A (1 1 1) slab of Co13Pd3 (Amm2) was studied in ML-r²SCAN, where its energy of oxygen adsorption with the regularized-restored SCAN (r²SCAN) functional equals -0.41 eV.
A (1 0 0) slab of Bi3GeK2Pt3 (C2/m) was studied in ML-RPBE, where its hydrogen adsorption energy calculated with the RPBE functional equals -0.05 eV.
A (1 0 1) slab of BiCr2Pd9 (C2) was studied in ML-RPBE, where its oxygen adsorption energy calculated with the RPBE functional equals 0.14 eV.
A (1 5 1) slab of LaSe3Yb (Cmcm) was studied in ML-RPBE, where its hydrogen adsorption energy calculated with the RPBE functional equals 0.01 eV.
Within ML-RPBE, a (01-15) slab of N3Si4Zn (R-3m) is found to have an E_ads of CO (RPBE) of -0.82 eV.
Within ML-r²SCAN, a (2 0 1) slab of Au4Ba8Ca (C2/m) is found to have an energy of oxygen adsorption with the regularized-restored SCAN (r²SCAN) functional of -2.59 eV.
A (2 1 0) slab of N14Re7Zr2 (C222_1) was studied in ML-r²SCAN, where its energy of oxygen adsorption with the regularized-restored SCAN (r²SCAN) functional equals -0.68 eV.
A (1 1 -1) slab of ordered Hf0.5Zr0.5PdAu2 (P2/c) was studied in ML-RPBE, where its hydrogen adsorption energy calculated with the RPBE functional equals -0.12 eV.